Pa-3 MgTe2(110) on I4/mmm Ba2SnO4(001) / ML-r²SCAN+rVV10 with HSE06 band edges / valence offset (film less substrate): 1.48 eV
F-43m GaSb(110) on F-43m CuCl(110) / ML-r²SCAN+rVV10 with HSE06 band edges / valence offset (film less substrate): 1.13 eV
cubic NaF (100) deposited on cubic AlP (100) / ML-r²SCAN+rVV10 with HSE06 band edges / valence offset (film less substrate): -5.43 eV
cubic KBr (100) deposited on orthorhombic Sb2S3 (100) / ML-r²SCAN+rVV10 with HSE06 band edges / valence offset (film less substrate): -1.12 eV
F-43m InAs(110) on I-4 Cu2ZnSnS4(100) / ML-r²SCAN+rVV10 with HSE06 band edges / valence offset (film less substrate): 0.31 eV
ferroelectric orthorhombic HfO2 (210) deposited on trigonal Si3N4 (10-10) / ML-r²SCAN+rVV10 with HSE06 band edges / valence offset (film less substrate): -1.94 eV
trigonal CaI2 (0001) deposited on cubic Si (100), coincidence cell 4 / ML-r²SCAN+rVV10 with HSE06 band edges / valence offset (film less substrate): -1.98 eV
P63/mmc WSe2(0001) on F-43m BP(111)A, fit 2 / ML-r²SCAN+rVV10 with HSE06 band edges / valence offset (film less substrate): 0.16 eV
P4/ncc Sr3SiO5(110) on Fm-3m LiCl(100) / ML-r²SCAN+rVV10 with HSE06 band edges / valence offset (film less substrate): 2.04 eV
monoclinic ZnSiO3 (100) deposited on tetragonal CaF2 (001) / ML-r²SCAN+rVV10 with HSE06 band edges / valence offset (film less substrate): 1.87 eV
cubic KCl (100) deposited on tetragonal Cu2WS4 (001) / ML-r²SCAN+rVV10 with HSE06 band edges / valence offset (film less substrate): -0.94 eV
TiO2 (101) (I41/amd) deposited on pyrochlore Gd2Ti2O7 (100) / ML-r²SCAN+rVV10 with HSE06 band edges (remark: 4f levels left out) / valence offset (film less substrate): 0.28 eV